Surrogate-model predictions

4H-SiC in P63mc, Pd on Si's site next to interstitial Li; ML-predicted HSE06; pair binding energy (Pd_Si(-1) + Li_i(+1) → Pd_Si–Li_i(0)): 1.04 eV
monoclinic ZrO2, Nb_Zr substitution next to a sulfur atom occupying an oxygen site; ML-estimated HSE06; binding energy of the complex formed via Nb_Zr(0) + S_O(0) → Nb_Zr–S_O(0): 0.31 eV
baddeleyite-type HfO2, Al_Hf-Mo_Hf complex; estimated HSE06; pair binding energy for a Fermi level at mid-gap: 0.49 eV